| crystal | method | remark | work of separation (WoS) [J/m^2] |
|---|---|---|---|
| Fm-3m SrF2(110) on Fm-3m Rb2TeCl6(111) | ML-r2SCAN+rVV10 | this method failed a lab check | 0.34 |
| Im-3m V(100) on I-42m NiSi3P4(100) | ML-r2SCAN+rVV10 | this method failed a lab check | 4.27 |
| P63/mmc Nd(0001) on R-3m Pt2Te3(0001) | ML-r2SCAN+rVV10 | this method failed a lab check | 1.89 |
| cubic BP (111)B grown on cubic GaN (100) | ML-r2SCAN+rVV10 | this method failed a lab check | 5.25 |
| tetragonal ZnCN2 (110) grown on perovskite CaSnO3 (001) | ML-r2SCAN+rVV10 | this method failed a lab check | 1.25 |
| pyrochlore Bi2Ru2O7 (111) grown on bcc Nb (110) | ML-r2SCAN+rVV10 | this method failed a lab check | 4.38 |
| Pm-3m YAg(110) on Pm-3m BaSnO3(110) | ML-r2SCAN+rVV10 | this method failed a lab check | 3.30 |
| tetragonal Mo2B (211) grown on fluorite CaF2 (110) | ML-r2SCAN+rVV10 | this method failed a lab check | 0.81 |
| Ama2 Sr2GeSe4(100) on P42/mnm SnO2(100) | ML-r2SCAN+rVV10 | this method failed a lab check | 0.58 |
| C2/m Ni3Sn4(20-1) on I-42d CuAlS2(101) | ML-r2SCAN+rVV10 | this method failed a lab check | 1.03 |
| trigonal ZrTe2 (0001) grown on X1-La2SiO5 (010) | ML-r2SCAN+rVV10 | this method failed a lab check | 0.31 |
| tetragonal CaMoO4 (001) grown on tetragonal HfO2 (001) | ML-r2SCAN+rVV10 | this method failed a lab check | 1.90 |
| tetragonal HfO2 (100) grown on tetragonal ZnSnAs2 (100), fit 3 | ML-r2SCAN+rVV10 | this method failed a lab check | 0.85 |
| orthorhombic CrB (010) grown on tetragonal ZnP2 (001) | ML-r2SCAN+rVV10 | this method failed a lab check | 2.60 |
| cubic Ge (100) grown on spinel ZnAl2S4 (100), fit 2 | ML-r2SCAN+rVV10 | this method failed a lab check | 1.03 |
| hexagonal NbN (10-10) grown on trigonal AgScSe2 (10-10) | ML-r2SCAN+rVV10 | this method failed a lab check | 0.70 |